Estimates for ideal, clean interfaces

According to estimated r2SCAN+rVV10, Pnnm FeAs2(010) covered by Fm-3m Pd(110) (remark: this method failed a lab check: work of separation) has a work of separation (WoS) of 3.35 J/m2. At the estimated r2SCAN+rVV10 level, Cccm SrGa2Te4(010) covered by I-42d ZnSnAs2(101) shows a work of separation (WoS) of 0.45 J/m2.